Output of a DFT surrogate for materials that may not exist

Compound	Functional	Remark	Electron barrier [eV]
Ta0.8Ba0.2O2.2 on 4H-SiC	ML-r2SCAN with hybrid band edges	a learned potential made the glass; this method failed a lab check	0.36
Sn0.9Mg0.1O1.9 on 4H-SiC	ML-r2SCAN with hybrid band edges	a learned potential made the glass; this method failed a lab check	-1.85
Ti0.4Hf0.6O2 on GaN	ML-r2SCAN with hybrid band edges	a learned potential made the glass; this method failed a lab check	1.13
Sc0.6Tb0.4O1.5 on ML MoSe2	ML-r2SCAN with hybrid band edges	a learned potential made the glass; this method failed a lab check; 4f levels left out	2.81
Nd0.8Mg0.2O1.2N0.13 on GaN	ML-r2SCAN with hybrid band edges	a learned potential made the glass; this method failed a lab check; 4f levels left out	1.10
Tm0.5Dy0.5O1.29N0.14 on GaN	ML-r2SCAN with hybrid band edges	a learned potential made the glass; this method failed a lab check; 4f levels left out	1.29
Ga0.9Ta0.1O1.6 on GaN	ML-r2SCAN with hybrid band edges	a learned potential made the glass; this method failed a lab check	0.66
amorphous AlNbO4 on SiGe3	ML-r2SCAN with hybrid band edges	a learned potential made the glass; this method failed a lab check	1.16
Nb0.7Al0.3O2.2 on ML MoTe2	ML-r2SCAN with hybrid band edges	a learned potential made the glass; this method failed a lab check	0.05
Pr0.8Si0.2O1.6 on SiGe	ML-r2SCAN with hybrid band edges	a learned potential made the glass; this method failed a lab check; 4f levels left out	2.46
amorphous La0.9Al0.1O1.5 on monolayer MoS2	ML-r2SCAN with hybrid band edges	a learned potential made the glass; this method failed a lab check	3.77
B0.7La0.3O1.5 on GaN	ML-r2SCAN with hybrid band edges	a learned potential made the glass; this method failed a lab check	3.33